The following values are all machine-learning estimates of the named functional's results, rather than calculations or measurements. Some random noise has been added.

Using estimated r2SCAN+rVV10, we find that the work of separation (relaxed separated slabs minus the joined interface, per unit area, with the impurity on its preferred side) for the TiN(001)/HfSi(111) (FeB type) stack with oxygen at an areal density of 9.3 nm^-2 between the layers (remark: this method has passed no lab check, and failed one on pairs that react) is 1.1 J m-2.
The estimated r2SCAN+rVV10 value of the relaxed work of separation for Tl(0001) on TiC(001) (rock salt type) with hydrogen impurities at 2.0e14 cm⁻² where the two meet (remark: this method has passed no lab check, and failed one on pairs that react) is 1.02 J m-2.
In this work, the impurity-modified work of separation for Bi(0001)/Al-terminated V₂AlC(0001) (211 MAX type) with 11.3 atoms of fluorine per square nanometre between film and substrate (remark: this method has passed no lab check, and failed one on pairs that react) at the estimated r2SCAN+rVV10 level is about 0.5 J m-2.
When an overlayer of Al₃Sc(111) on AlF₃(011̄2) (rhombohedral trifluoride type) with 11.8 atoms of nitrogen per square nanometre at the buried interface (remark: this method failed a lab check: a work of adhesion's change between two substrates) is treated with estimated r2SCAN+rVV10, the relaxed adhesion energy (work per area to split the interface, minimized over which surface keeps the impurity) is 0.9 J m-2.
In the case of NiAl(110) on Ta-terminated Ta₂B(001) (CuAl2 type) with silicon at a coverage of 0.71 ML trapped beneath the film (remark: this method has passed no lab check, and failed one on pairs that react), the relaxed work of separation from estimated r2SCAN+rVV10 is about 2.3 J m-2.
